Surrogate-model predictions

Task: estimate the ML-predicted HSE06 hybrid DFT result for Fe on Hf's site next to N on O's site in monoclinic HfO2 (space group P21/c) (remark: shallow levels aren't counted).
Answer: (2+/+) charge transition level above the VBM 1.81 eV

Q: What does ML-predicted HSE06 hybrid DFT give for Ba on Ga's site next to Cd on Zn's site in InGaZnO4 (space group P2/m) (an ordered alloy) (remark: shallow levels aren't counted)?
A: The acceptor ionization energy (0/-) is 1.18 eV.

Q: What does surrogate HSE06 hybrid DFT give for the (S_N + S_N) complex in beta-Si3N4 (space group #176) (remark: shallow levels aren't counted)?
A: The (2+/0) charge transition level above the VBM is 3.65 eV.

Task: estimate the estimated HSE06 hybrid DFT result for the (Mg_Si + Pd_C) complex in 4H-SiC (remark: shallow levels aren't counted).
Answer: (-/2-) charge transition level above the VBM 2.54 eV

Q: What does estimated HSE06 hybrid DFT give for the (Nb_Ga + Mn_i) complex in GaN (remark: shallow levels aren't counted)?
A: The (+/0) charge transition level above the VBM is 2.68 eV.

Q: What does surrogate HSE06 hybrid DFT give for B on In's site next to Ga on P's site in zinc-blende InP (space group F-43m) (remark: shallow levels aren't counted)?
A: The (-/2-) charge transition level above the VBM is 1.25 eV.

Q: What does ML-estimated HSE06 hybrid DFT give for the (C_O + Sn_Zr) complex in monoclinic ZrO2 (space group #14) (remark: shallow levels aren't counted)?
A: The (2+/2-) charge transition level above the VBM is 3.06 eV.

Q: What does estimated HSE06 hybrid DFT give for the (Cl_N + H_i) complex in BN (space group #216) (remark: shallow levels aren't counted)?
A: The (3+/+) charge transition level above the VBM is 1.87 eV.

Task: estimate the ML-HSE06 hybrid DFT result for the (C_Te + Li_i) complex in CdTe (remark: shallow levels aren't counted).
Answer: (+/-) charge transition level above the VBM 0.2 eV

Q: What does surrogate HSE06 hybrid DFT give for the (Mg_Ge + V_Si) complex in zinc-blende SiGe (ordered alloy structure) (remark: shallow levels aren't counted)?
A: The acceptor ionization energy (0/-) is 0.41 eV.

Q: What does estimated HSE06 hybrid DFT give for Na on Zr's site next to Y on Hf's site in HfZrO4 (space group Pc) (an ordered alloy) (remark: shallow levels aren't counted)?
A: The (-/2-) charge transition level above the VBM is 1.26 eV.

Q: What does surrogate HSE06 hybrid DFT give for a vacancy of Si next to interstitial C in diamond cubic Si (space group Fd-3m) (remark: shallow levels aren't counted)?
A: The acceptor ionization energy (0/-) is 0.93 eV.